Estimates for ideal, clean interfaces

{"compound": "trigonal Co₂AlSi₂(011̄1)/tetragonal SrWO₄(101) interface", "method": "ML-predicted r2SCAN+rVV10", "remark": "this method failed a lab check: work of separation", "ideal work of separation (W_sep) [J/m2]": 0.7}
{"compound": "cubic TiRu(110)/hexagonal V₂AlC(0001) interface", "method": "ML-predicted r2SCAN+rVV10", "ideal work of separation (W_sep) [J/m2]": 5.5}
{"compound": "fcc Rh(100)/cubic ZrRu(110) interface", "method": "ML-predicted r2SCAN+rVV10", "ideal work of separation (W_sep) [J/m2]": 5.4}
{"compound": "Fd-3m LaRu2(110) on F-43m ErAuSn(110)", "method": "ML-predicted r2SCAN+rVV10", "remark": "this method failed a lab check: work of separation", "ideal work of separation (W_sep) [J/m2]": 3}